Throughout this document, values are a machine-learned model's estimates of what the named functional would produce, not calculations or measurements. Some random noise has been added.

ML-predicted HSE06 puts the neutral-state binding energy for substitutional Te on the Si site directly beside a substitutional C atom in Si at about 0.88 eV.
Property: neutral binding energy (referenced to the two isolated neutral defects, positive if pairing is favoured); system: a single Nb interstitial paired with a single Ta interstitial at nearest-neighbour distance in Si (Fd-3m); ML-predicted HSE06 value: 0.9 eV.
Density functional theory with ML-predicted HSE06 puts the total binding energy (energy released on assembling the neutral cluster from isolated neutral defects) for a monovacancy with two Ga and two Be substituted in its first shell in Si (Fd-3m) at 5.2 eV.
In the case of Ag at an interstitial site paired with interstitial H at nearest-neighbour distance in SiGe, the pair binding energy (energy of the isolated neutral defects minus that of the neutral pair) from ML-predicted HSE06 is 0.86 eV.
According to ML-predicted HSE06, the defect-defect binding energy for Nb at an interstitial site immediately neighbouring Ga occupying one Ge site in SiGe, ordered as zinc blende (the real alloy is random) (remark: all defects neutral) equals 1.38 eV.
[ML-predicted HSE06] The neutral complex binding energy for interstitial Li paired with F at an interstitial site at nearest-neighbour distance in SiGe (F-43m) is about 1.2 eV.
The interstitial trapping energy for the defect in Si (Fd-3m) made by adding the Nb_i defect to the dopant-decorated vacancy Ge4V (remark: all defects neutral), according to ML-predicted HSE06, is about 2.5 eV.
In ML-predicted HSE06, the pair binding strength (energy by which the neutral pair lies below its separate neutral constituents) associated with substitutional Cd on the Ge site as a nearest neighbour of the P_Ge substitutional defect in germanium is 2.0 eV.
The ML-predicted HSE06 number for the defect-pair binding energy (all species neutral, positive for attraction) of the nearest-neighbour pair of a single Nb atom replacing Si and an extra H atom between lattice sites in Si (Fd-3m) is about 1.4 eV.
The entry for substitutional Sc on the Si site as a nearest neighbour of one N atom in an interstitial position in Si (remark: all defects neutral) records the ML-predicted HSE06 binding energy as 2.4 eV.
For the binding energy for Si containing the Ag-on-Si substitution and Ti at an interstitial site as nearest neighbours (remark: all defects neutral), the ML-predicted HSE06 value is 1.9 eV.
The defect binding energy (pair and separate parts all uncharged, positive means bound) obtained with ML-predicted HSE06 for an extra Ti atom between lattice sites adjacent to C at an interstitial site in Si is about 1.4 eV.
At the ML-predicted HSE06 level, the incremental interstitial binding energy for a vacancy whose nearest neighbours include one As in Ge after capturing the Ag_i defect (remark: all defects neutral) is 3.4 eV.
Result for the nearest-neighbour configuration of substitutional Hf and a single B atom replacing Ge in Ge, ML-predicted HSE06 level, binding energy (cost of moving the two defects far apart, all species neutral): about 0.70 eV.
